Approximate values from a learned model for materials that may not exist.

ML-r²SCAN gives AgMn₄Al₅ (#12) a resistivity–mean free path product along the worst axis of 26.7 ×10⁻¹⁶ Ω m².

ML-r2SCAN shifted to the HSE06 gap gives Ra2ZnGe2O7 (P-421m) a real refractive index (589 nm) of 1.78.

ML-r²SCAN gives MgNiBeSn (#216) a square root of the mean-square Fermi velocity of 7.36 ×10⁵ m/s.

ML-r²SCAN gives Ti2Fe3Si5 (Ibam) a highest spin moment in any atom-centred sphere of 1.28 μB.

ML-r2SCAN+rVV10 predicts that Ag₂CdSnTe₃Se (#8) has an amorphous limit of the lattice thermal conductivity of 0.334 W/(m K).

ML-r²SCAN gives Ni₅MgAl₂ (#139) a 33 component of the elastic stiffness tensor in Voigt notation of 196 GPa.

ML-r2SCAN+rVV10 with HSE06 band edges predicts that R-3m Pt2Te3(0001) on R-3m Al4C3(0001) (remark: this method failed a lab check) has a hole Schottky barrier of 0.56 eV.

ML-r2SCAN+rVV10 predicts that Ce₃Th₃H₉Se₃NO₃ (#14) has a Debye temperature of 348 K.